Neural-network predictions (not first-principles results):

Formula; Symmetry; Method; Shear modulus μ [GPa]
Ca15RhO16; P4/mmm; ML-DFT-r2SCAN; 80
CaLaYInGa2Si2; C2/m, monoclinic; ML-DFT-r2SCAN; 44.0